formula; space group; system; functional; remark; result
Ba₂Fe₆Ga₃Ir₁₁U₂; Pmm2, no. 25; -; ML-r2SCAN meta-GGA; -; compression modulus 137 GPa
GeS2; I-42d; P on S's site; ML-HSE06 hybrid DFT; further charges may be stable; trap level E_t − E_v (+/0) 0.76 eV
CsIn₅O₈; C2/m, no. 12; -; ML-r2SCAN meta-GGA; -; hole eff. mass 5.6 m₀
a-TiO₂–PbO (58 mol% TiO₂, 42 mol% PbO); -; -; ML-r2SCAN meta-GGA; a learned potential made the glass; DC dielectric constant 27.5
Bi₃Ca₅Hg₅Sb₄; Pmm2, no. 25; -; ML-HSE06 hybrid DFT; -; estimated energy band gap 0.00 eV
Al₂As₂MgSe; Imm2, no. 44; -; ML-r²SCAN+rVV10; -; estimated energy band gap 2.13 eV
P₂Rb₂S₇Zn; P1̄, no. 2; -; ML-GW (G0W0 from r²SCAN); -; estimated energy band gap 4.57 eV
BaMg₇O₈; Fmmm, no. 69; -; ML-HSE06 hybrid DFT; -; estimated energy band gap 4.59 eV